Estimates, from a fitted model

# ML-estimated total thermal conductivity [W m⁻¹ K⁻¹]; ML-estimated Debye temperature [K]
YHfSb is 10.6 232
SrAg₂GeSe₄ is 0.51 176
Lu₁.₆La₀.₄O₃ is 3.43 390
YZn₂Bi₂ is 2.30 192
In₂NiSe₄ is 2.41 184
K₄InAg₂P₃ is 0.93 208
GdO₃Tb is 2.25 400
CaMgGeO₄ is 3.68 525
Zn₃Al₂Ge₃O₁₂ is 4.11 587
InNiS₂ is 3.15 265
GaN₀.₉₄O₀.₀₆ (#186) is 53 609
Rb₂Cu₃PbS₅ is 0.80 209
Cu2.98Ag0.02BiSe4 is 3.37 197
Na2Gd2Mg0.4Sr0.6Si4O12F2 is 1.79 480
Mn0.9Sr0.1F2 is 2.92 389
Al₀.₃₄In₀.₆₆As is 6.3 277